Surrogate-model predictions

Compound & Functional & Remark & W$_{sep}$ [J m-2] \\
\hline
Pm-3m PrB$_{6}$(111)/P-3m1 SrMg$_{2}$As$_{2}$(0001) interface & ML-r2SCAN+rVV10 & this method failed a lab check: work of separation & 0.78 \\
R-3m As(0001)/P4$_{2}$/nmc HgI$_{2}$(001) interface & ML-r2SCAN+rVV10 & this method failed a lab check: work of separation & 0.23 \\
Pm-3n Nb$_{3}$Sn(100)/P4/mmm Ba$_{2}$Nb$_{5}$O$_{9}$(001) interface & ML-r2SCAN+rVV10 & - & 1.9 \\
I-42d CdSiAs$_{2}$(101)/F-43m GaAs(110) interface & ML-r2SCAN+rVV10 & - & 0.7 \\
P4$_{2}$/nmc Nb$_{4}$O$_{5}$(201)/Pnnm RuSb$_{2}$(010) interface & ML-r2SCAN+rVV10 & this method failed a lab check: work of separation & 1.69 \\
Pm-3m LaCd(100)/P4/mmm MnPt(101) interface & ML-r2SCAN+rVV10 & - & 2.79 \\
P6$_{3}$/mmc V$_{2}$GaC(0001)/I-42d CuAlSe$_{2}$(103) interface & ML-r2SCAN+rVV10 & this method failed a lab check: work of separation & 2.91 \\
P63mc BeO(11-20) on P63mc CdS(10-10) & ML-r2SCAN+rVV10 & - & 0.31 \\